Estimates for ideal, clean interfaces

Crystal & Functional & Remark & Work of separation [J/m²] \\
\hline
orthorhombic LaRhO$_{3}$(001) on top of rhombohedral SrCN$_{2}$(01$\bar{1}$2) & surrogate r2SCAN+rVV10 & - & 1.5 \\
cubic Au(111) on top of cubic LaPb$_{3}$(110) & surrogate r2SCAN+rVV10 & - & 1.8 \\
tetragonal CuAu(110) on top of cubic SrF$_{2}$(111) & surrogate r2SCAN+rVV10 & this method failed a lab check: work of separation & 0.5 \\
hexagonal Tl(10$\bar{1}$0) on top of tetragonal VNi$_{3}$(101) & surrogate r2SCAN+rVV10 & - & 2.6 \\
Ca(111)/WC-terminated W$_{2}$C(110) (ζ-Fe2N structure) & surrogate r2SCAN+rVV10 & this method has passed no lab check, and failed one on pairs that react & 2.7 \\
hexagonal Ru(10$\bar{1}$0) on top of tetragonal Ba$_{2}$ZnN$_{2}$(001) & surrogate r2SCAN+rVV10 & this method failed a lab check: work of separation & 2.7 \\
tetragonal TaAs(001) on top of tetragonal YSi$_{2}$(103) & surrogate r2SCAN+rVV10 & - & 3.8 \\
P6/mmm TiB2(0001) on Imma BaAg2(011) & surrogate r2SCAN+rVV10 & - & 2.3 \\
cubic CoGa(110) on top of orthorhombic IrGe(001) & surrogate r2SCAN+rVV10 & - & 2.5 \\
orthorhombic AlGaN$_{2}$(010) [wurtzite (10-10)] on top of rhombohedral Fe$_{2}$O$_{3}$(10$\bar{1}$1) & surrogate r2SCAN+rVV10 & - & 1.8 \\
cubic ErMg(100) on top of cubic ZnGa$_{2}$O$_{4}$(100) & surrogate r2SCAN+rVV10 & this method failed a lab check: work of separation & 4.2 \\
P63cm GdInO3(10-10) on Fm-3m CaS(100) & surrogate r2SCAN+rVV10 & - & 0.8 \\
orthorhombic ZrGe(001) on top of hexagonal ScTe(10$\bar{1}$3) & surrogate r2SCAN+rVV10 & - & 1.7 \\
tetragonal Gd$_{2}$BiO$_{2}$(103) on top of cubic BaF$_{2}$(111) & surrogate r2SCAN+rVV10 & this method failed a lab check: work of separation & 0.9 \\
cubic Ir(100) on top of tetragonal YSi$_{2}$(103) & surrogate r2SCAN+rVV10 & - & 5.4 \\
cubic TbMg(110) on top of orthorhombic Ca$_{3}$SiO(100) & surrogate r2SCAN+rVV10 & this method failed a lab check: work of separation & 1 \\
R-3m Sb(0001) on Pnma Cr3C(010) & surrogate r2SCAN+rVV10 & - & 3 \\
Fd-3m LuRh2(110) on Cmcm ZrGe2(010) & surrogate r2SCAN+rVV10 & - & 3.8 \\
hexagonal Lu(10$\bar{1}$1) on top of cubic MgAg(111) & surrogate r2SCAN+rVV10 & - & 2.5 \\
orthorhombic Hf$_{3}$AlN(010) on top of orthorhombic Ag$_{3}$Sn(001) & surrogate r2SCAN+rVV10 & - & 3.1 \\
Im-3m Li(100) on R-3m RbHoO2(10-11) & surrogate r2SCAN+rVV10 & this method failed a lab check: work of separation & 0.9 \\
tetragonal NbIr(101) on top of trigonal GeO$_{2}$(01$\bar{1}$1) & surrogate r2SCAN+rVV10 & this method failed a lab check: work of separation & 2.9 \\
Fm-3m Au(110) on Fd-3m C(110) & surrogate r2SCAN+rVV10 & this method failed a lab check: work of separation & 2 \\
Pm-3m TbHg(100) on Pmc21 AlInN2(010) [wurtzite (10-10)] & surrogate r2SCAN+rVV10 & this method failed a lab check: work of separation & 2.8 \\